Surrogate-model predictions

β-Ga2O3, single Re atom replacing Ga with substitutional Mn on the Ga site as its nearest neighbour by ML-predicted HSE06 → binding energy of the pair in charge state +2 0.27 eV
hexagonal La2O3, nearest-neighbour pair of interstitial Be and the C interstitial by ML-estimated HSE06 → stabilization energy of the pair in Be_i(+2) + C_i(-2) → Be_i–C_i(0) 1.72 eV
α-quartz SiO2, single Cd atom replacing Si and a single Y atom replacing Si side by side by surrogate HSE06 → binding energy (positive if they attract) (Cd_Si(0) + Y_Si(+1) → Cd_Si–Y_Si(+1)) 2.17 eV
rock-salt MgO, Te_O substitutional defect and Ga on the Mg sublattice side by side by ML-HSE06 → binding energy (positive if they attract) (Ga_Mg(+1) + Te_O(+4) → Ga_Mg–Te_O(+5)) -0.95 eV
4H-SiC, complex of Pt at a Si site and an extra, interstitial H atom by estimated HSE06 → pair binding energy for a Fermi level at the conduction band's bottom 0.48 eV
bixbyite Sc2O3, nearest-neighbour pair of Ni at an interstitial site and a single Nb atom replacing Sc by ML-HSE06 → binding energy (positive if they attract) (between neutral defects) 0.64 eV
Si-I, interstitial Mn next to interstitial Ni by estimated HSE06 → stabilization energy of the pair in Mn_i(0) + Ni_i(0) → Mn_i–Ni_i(0) 0.34 eV
m-HfO2, complex of an extra, interstitial H atom and a Li_i interstitial by ML-estimated HSE06 → binding energy (positive if they attract) (H_i(-1) + Li_i(+1) → H_i–Li_i(0)) 0.6 eV